Rb3Li2Mg3Ti4O12 in #12 / ML-r²SCANh / static dielectric constant 15.1
SrGaWO5 in #15 / ML-r²SCAN+U and HSE06 / static dielectric constant 21.3